Surrogate-model predictions

Calculations on F-43m InAs(110) on Fm-3m Mg2Sn(111) with ML-predicted r2SCAN+rVV10 yield a W<sub>sep</sub> of 0.76 J m-2.

With ML-predicted r2SCAN+rVV10, we obtain for MoSi<sub>2</sub>(001) (I4/mmm) on top of HoTl(111) (Pm-3m) a W<sub>sep</sub> of 2.65 J m-2.

Calculations on NbN(10-11) (P-6m2) on top of LaPb<sub>3</sub>(110) (Pm-3m) with ML-predicted r2SCAN+rVV10 yield a W<sub>sep</sub> of 2.17 J m-2.

Calculations on PdAs<sub>2</sub>(100) (Pa-3) on top of Xe(110) (Fm-3m) with ML-predicted r2SCAN+rVV10 (remark: this method failed a lab check: work of separation) yield a W<sub>sep</sub> of 0.16 J m-2.